Approximate values: calculated results with some random noise added.

Here the bulk-to-site segregation energy for selenium incorporated in the film on the silicon site surrounded by 6 titanium and 1 silicon atoms (site 13) in sample 8 of silicon contacted with amorphous Ti₀.₅₀Si₀.₅₀ is given by approximate r²SCAN (VASP, relaxed) as about -1.97 eV.
Using approximate r²SCAN (VASP, relaxed, k points: 4), we find that the bulk-to-site segregation energy for Al for Si in the film (site 4, with 6 Ti, 2 Ge and 2 Si as neighbours) at a contact of amorphous Ti0.62(Si,Ge)0.38 on Si0.5Ge0.5, sample 4 is about -0.44 eV.
The approximate HSE06 (VASP, unrelaxed, k points: 2) prediction for the bulk-to-site segregation energy of sample 1 of silicon contacted by amorphous Mo₀.₃₃Si₀.₆₇ with the Si atom at site 2 of plane 1 (adjacent to 2 Mo and 3 Si) replaced by As is -0.82 eV.
Next is C for Si in plane 4 (site 2, with 4 Si as neighbours) at a contact of amorphous Ti0.50Si0.50 on Si, sample 26, where approximate r²SCAN (Ansatz, unrelaxed, k points: 4) puts the bulk-to-site segregation energy at about -0.1 eV.
In approximate HSE06 + spin-orbit coupling, the bulk-to-site segregation energy associated with a-Ti₀.₅₀Si₀.₅₀/Si (contact sample 15, dopant: As_Si, plane 3, site 4, NN: 4 Si) is about -0.81 eV.
Turning to a-Ti₀.₅₀Si₀.₅₀/Si (contact sample 1, dopant: B_Si, plane 4, site 4, NN: 4 Si), the approximate HSE06 + spin-orbit coupling bulk-to-site segregation energy amounts to about -0.9 eV.
For reference, the approximate r²SCAN (VASP, relaxed) bulk-to-site segregation energy for B for Si in plane 4 (site 2, with 4 Si as neighbours) at a contact of amorphous Hf0.50Si0.50 on Si, sample 1 is -0.3 eV.
With approximate HSE06 + spin-orbit coupling, the bulk-to-site segregation energy for phosphorus replacing silicon at site 1 (surrounded by 2 Ge and 2 Si) in atomic layer 2 of sample 15 of an amorphous Ti₀.₅₀(Si,Ge)0.50 contact on Si₀.₅Ge₀.₅ is about -1.1 eV.
For a system consisting of sulfur replacing silicon at site 1 (surrounded by 1 Ge and 3 Si) in atomic layer 2 of sample 4 of an amorphous Ti₀.₃₃(Si,Ge)0.67 contact on Si₀.₅Ge₀.₅, the approximate HSE06 + spin-orbit coupling bulk-to-site segregation energy is -1.6 eV.
Going by approximate r²SCAN (VASP, relaxed), the bulk-to-site segregation energy for B substituting for Si on the film side of the a-Ti₀.₃₃(Si,Ge)0.67/Si₀.₅Ge₀.₅ contact (site 7, coordinated to 4 Ti, 2 Ge and 2 Si, sample 4) should be -0.38 eV.
The table lists the approximate HSE06 + spin-orbit coupling bulk-to-site segregation energy for Al for Ge in the film (site 15, with 5 Ti, 2 Ge and 2 Si as neighbours) at a contact of amorphous Ti0.50(Si,Ge)0.50 on Si0.5Ge0.5, wide sample 4 as -1.21 eV.
We consider substitutional C at Ge site 17, coordinated by 5 Ti, 1 Ge and 3 Si, on the film side of the a-Ti₀.₅₀(Si,Ge)0.50/Si₀.₅Ge₀.₅ interface (wide sample 3), for which the approximate r²SCAN (VASP, relaxed) bulk-to-site segregation energy is about -1.6 eV.
Evaluating the bulk-to-site segregation energy for a-Co₀.₅₀Si₀.₅₀/Si (contact sample 2, dopant: Sb_Si, plane 3, site 1, NN: 4 Si) with approximate HSE06 (VASP, unrelaxed) gives about -0.8 eV.
